A fitted model's guesses.

| compound | space group | case | theory | result |
|---|---|---|---|---|
| InBa3As3 | No. 62 | - | ML-DFT-r2SCAN | isotopically pure average lattice thermal conductivity at 300 K (r2SCAN, BTE) 1.09 W/(m·K) |
| Al2TeAs4 | I4/m | temperature: 300 | ML-r²SCAN+rVV10 | isotopically pure average lattice thermal conductivity at 300 K (r2SCAN, BTE) 10.6 W/(m·K) |
| AgYBaSe2S | No. 63 | T = 300 K | ML-DFT-r2SCAN | lattice thermal conductivity κ_pure of isotopically pure material 2.08 W/(m·K) |
| PrBaAsTe | No. 160 | T = 300 K | ML-r²SCAN+rVV10 | lattice thermal conductivity κ_pure of isotopically pure material 5.5 W/(m·K) |
| VBeCsS3 | No. 12 | T = 300 K | ML-DFT-r2SCAN | lattice thermal conductivity κ_pure of isotopically pure material 2.63 W/(m·K) |
| Ti3SnO8 | No. 154 | - | ML-DFT-r2SCAN | isotopically pure average lattice thermal conductivity at 300 K (r2SCAN, BTE) 2.38 W/(m·K) |
| BeLi2SiSe4 | No. 82 | temperature: 300 | ML-DFT-r2SCAN | isotopically pure average lattice thermal conductivity at 300 K (r2SCAN, BTE) 11.4 W/(m·K) |
| TlCuTiS3 | Pnma | - | ML-DFT-r2SCAN | isotopically pure average lattice thermal conductivity at 300 K (r2SCAN, BTE) 1.09 W/(m·K) |
| Rb2Ag2PaTe4 | C2/m | at 300 K | ML-r²SCAN+rVV10 | lattice thermal conductivity κ_pure of isotopically pure material 0.68 W/(m·K) |
| HfLaSbO5 | No. 10 | T = 300 K | ML-DFT-r2SCAN | lattice thermal conductivity κ_pure of isotopically pure material 2.93 W/(m·K) |
| LaKTe2 | No. 166 | T = 300 K | ML-r²SCAN+rVV10 | lattice thermal conductivity κ_pure of isotopically pure material 2.96 W/(m·K) |
| BiSbTe3As4 | Cm | - | ML-r²SCAN+rVV10 | isotopically pure average lattice thermal conductivity at 300 K (r2SCAN, BTE) 1.82 W/(m·K) |
| Sr2AsI | R-3m | temperature: 300 | ML-r²SCAN+rVV10 | isotopically pure average lattice thermal conductivity at 300 K (r2SCAN, BTE) 1.98 W/(m·K) |
| Bi4WSi5O18 | Pm | - | ML-r²SCAN+rVV10 | isotopically pure average lattice thermal conductivity at 300 K (r2SCAN, BTE) 1.98 W/(m·K) |
| Ga2Si5HgO14 | No. 12 | T = 300 K | ML-DFT-r2SCAN | lattice thermal conductivity κ_pure of isotopically pure material 3.3 W/(m·K) |
| Al4LiCsSb2Te4 | No. 1 | temperature: 300 | ML-DFT-r2SCAN | isotopically pure average lattice thermal conductivity at 300 K (r2SCAN, BTE) 1.55 W/(m·K) |
| Al2MgCaTe2S3 | No. 156 | T = 300 K | ML-r²SCAN+rVV10 | lattice thermal conductivity κ_pure of isotopically pure material 6.9 W/(m·K) |
| Ru2NiAc6O12 | No. 24 | T = 300 K | ML-r²SCAN+U | lattice thermal conductivity κ_pure of isotopically pure material 2.40 W/(m·K) |
| Ba5Mn3Ru2O15 | Cmcm | at 300 K | ML-r²SCAN+U | lattice thermal conductivity κ_pure of isotopically pure material 2.69 W/(m·K) |
| Na5Gd4Si4O16F | I-4 | at 300 K | ML-DFT-r2SCAN | lattice thermal conductivity κ_pure of isotopically pure material 1.45 W/(m·K) |
| GdSO5H | No. 14 | T = 300 K | ML-DFT-r2SCAN | lattice thermal conductivity κ_pure of isotopically pure material 2.30 W/(m·K) |
| Sr2GeO4 | Imma | - | ML-DFT-r2SCAN | isotopically pure average lattice thermal conductivity at 300 K (r2SCAN, BTE) 2.99 W/(m·K) |
| CoF3 | No. 148 | T = 300 K | ML-r²SCAN+U | lattice thermal conductivity κ_pure of isotopically pure material 10.0 W/(m·K) |
| Cd4Ag8GeSi3S16 | No. 119 | T = 300 K | ML-r²SCAN+rVV10 | lattice thermal conductivity κ_pure of isotopically pure material 0.42 W/(m·K) |